Estimated by a model fitted to DFT

When Ti on the Hf site paired with interstitial Fe in polar orthorhombic HfO2 is calculated with surrogate HSE06, the binding energy (positive if they attract) (Ti_Hf(0) + Fe_i(+3) → Ti_Hf–Fe_i(+3)) is 0.49 eV.